Machine-learning estimates, not calculations

SmRh(110)/InF3(0001) / ML-estimated r2SCAN+rVV10 (remark: this method failed a lab check: work of separation) / work of separation per unit area: 2.4 J/m^2
hexagonal CdSe(10-10)/Cs2TeCl6(111) / ML-estimated r2SCAN+rVV10 / work of separation per unit area: 0.2 J/m^2
P63/mmc InGaO3(0001) on P42/mnm MgF2(101) / ML-estimated r2SCAN+rVV10 / work of separation per unit area: 0.9 J/m^2
RuO2(101)/tetragonal YSi2(001) / ML-estimated r2SCAN+rVV10 / work of separation per unit area: 3.5 J/m^2
NbP(101)/KHgF3(110) / ML-estimated r2SCAN+rVV10 (remark: this method failed a lab check: work of separation) / work of separation per unit area: 2.5 J/m^2
CuTe(001)/CaAgAs(10-10) / ML-estimated r2SCAN+rVV10 (remark: this method failed a lab check: work of separation) / work of separation per unit area: 0.7 J/m^2
P63/mmc V2AlC(0001) on P-3m1 PtSe2(0001) / ML-estimated r2SCAN+rVV10 / work of separation per unit area: 2.5 J/m^2
Pd13Te3(100)/CdTe(100) / ML-estimated r2SCAN+rVV10 (remark: this method failed a lab check: work of separation) / work of separation per unit area: 1.7 J/m^2
Ti3AlN(110)/ZnGa2O4(110) / ML-estimated r2SCAN+rVV10 (remark: this method failed a lab check: work of separation) / work of separation per unit area: 3.5 J/m^2
Fm-3m NdSb(100) on R-3m As(0001) / ML-estimated r2SCAN+rVV10 / work of separation per unit area: 0.5 J/m^2
LuMg(100)/HoHg(110) / ML-estimated r2SCAN+rVV10 / work of separation per unit area: 2.3 J/m^2
SrNiF6(11-20)/ScPdSb(100) / ML-estimated r2SCAN+rVV10 / work of separation per unit area: 2.5 J/m^2
In(101)–δ-MoN-structured MoN(10−11) interface / ML-estimated r2SCAN+rVV10 (remark: this method has passed no lab check, and failed one on pairs that react) / interface separation energy: 2.1 J/m^2
MgAu(111)/YPd3(110) / ML-estimated r2SCAN+rVV10 / work of separation per unit area: 3.1 J/m^2
InSb(100)/SrSe(100) / ML-estimated r2SCAN+rVV10 / work of separation per unit area: 0.6 J/m^2
Mg(0001)/Cu2ZnSnSe4(100) / ML-estimated r2SCAN+rVV10 (remark: this method failed a lab check: work of separation) / work of separation per unit area: 1.3 J/m^2
Fm-3m LiF(100) on Pm-3m CsCl(100) / ML-estimated r2SCAN+rVV10 / work of separation per unit area: 0.2 J/m^2
PtSn2(110)/Sm2O2S(01-11) / ML-estimated r2SCAN+rVV10 (remark: this method failed a lab check: work of separation) / work of separation per unit area: 0.6 J/m^2
Ba2PCl(0001)/CdBr2(0001) / ML-estimated r2SCAN+rVV10 / work of separation per unit area: 0.2 J/m^2
Pnnm RuAs2(010) on P-31m SrSb2O6(11-20) / ML-estimated r2SCAN+rVV10 / work of separation per unit area: 1.9 J/m^2
Ni3N(11-21)/RbYS2(0001) / ML-estimated r2SCAN+rVV10 (remark: this method failed a lab check: work of separation) / work of separation per unit area: 0.4 J/m^2
YNi2(111)/Pb2ZrTiO6(110) [perovskite (100)] / ML-estimated r2SCAN+rVV10 (remark: this method failed a lab check: work of separation) / work of separation per unit area: 2.7 J/m^2
Ta2B(001)/ThO2(110) / ML-estimated r2SCAN+rVV10 (remark: this method failed a lab check: work of separation) / work of separation per unit area: 1.4 J/m^2
Nb3Sn(111)/PrH2(111) / ML-estimated r2SCAN+rVV10 / work of separation per unit area: 2.2 J/m^2
W(110)–orthorhombic perovskite-structured NaTaO3(010) interface / ML-estimated r2SCAN+rVV10 (remark: this method failed a lab check: a work of adhesion's change between two substrates) / interface separation energy: 0.9 J/m^2
WN(10-10)/CaBr2(010) / ML-estimated r2SCAN+rVV10 (remark: this method failed a lab check: work of separation) / work of separation per unit area: 0.3 J/m^2
InP(110)/YAlO3(100) / ML-estimated r2SCAN+rVV10 / work of separation per unit area: 0.7 J/m^2
F-43m NiMnSb(110) on P42/mnm GeO2(110) / ML-estimated r2SCAN+rVV10 (remark: this method failed a lab check: work of separation) / work of separation per unit area: 1.2 J/m^2
Cmcm TiSi2(021) on Pm-3m ScRh3(110) / ML-estimated r2SCAN+rVV10 / work of separation per unit area: 5.1 J/m^2
La(001) on V-ended V3Si(001) (A15 structure) / ML-estimated r2SCAN+rVV10 (remark: this method has passed no lab check, and failed one on pairs that react) / interface separation energy: 2.7 J/m^2
Pbcn Mo2C(010) on P-6m2 ZrTe(10-11) / ML-estimated r2SCAN+rVV10 / work of separation per unit area: 3.7 J/m^2
Nb3Ge(110)/cubic C(100) / ML-estimated r2SCAN+rVV10 (remark: this method failed a lab check: work of separation) / work of separation per unit area: 4.5 J/m^2